Estimates, from a fitted model

Columns: ML-estimated volume per atom V₀ [Å³]; ML-estimated formation enthalpy per atom [eV/atom]; ML-estimated room-temperature thermal conductivity [W/mK]; ML-estimated shear modulus [gigapascals]; ML-estimated hardness [GPa]
Ca$_{3}$NbGe$_{2}$Al$_{3}$O$_{14}$, 12.32, -3.02, 1.6, 41.2, 7.9
ordered Cs$_{1.5}$Li$_{1.5}$InF$_{6}$, 16.69, -3.01, 1.2, 15.5, 1.69
Ba$_{11}$Pb$_{3}$O$_{8}$, 27.8, -2.27, 1.4, 20.6, 2.12
C$_{5}$O$_{3}$ClNTe (P2$_{1}$/c, No. 14), 16.28, -0.18, 2.2, 6.4, 1.98
Nb$_{6}$Tl$_{2}$PCl$_{18}$, 23.7, -1.44, 1.2, 14.5, 2.34
CeC$_{2}$Ru$_{3}$, 13.30, -0.30, 12, 87, 10.3
BaNaScSi$_{1.2}$Ge$_{0.8}$O$_{7}$, 13.46, -3.08, 2.0, 49.5, 7.2
LiH$_{6}$C$_{6}$I$_{0.02}$N$_{0.98}$O$_{4}$ (P2$_{1}$/c, No. 14), 9.69, -0.60, 2.1, 9.2, 1.45
SrZr8AlN, 21.8, -0.46, 3.5, 46.9, 5.1
BAsH$_{4}$NS$_{4}$F, 14.88, -0.57, 1.3, 7.8, 1.20
F$_{26}$Mn$_{7}$Sr$_{6}$ (C2/m, No. 12), 14.74, -3.52, 1.9, 27.0, 2.18
CdH$_{4}$C$_{6}$N$_{2}$Cl$_{2}$, 13.19, -0.10, 1.8, 7.3, 1.55
Y$_{3}$MnAu$_{7}$ (Cmcm, No. 63), 19.67, -0.71, 15, 39.2, 2.97
SnH$_{8}$C$_{5}$SeNCl$_{3}$, 14.32, -0.25, 1.1, 5.0, 1.14
PrMoBrO$_{4}$, 17.55, -2.60, 2.4, 27.1, 3.53
Gd$_{3}$Co$_{5}$O$_{12}$, 11.08, -2.31, 5.7, 87, 12.9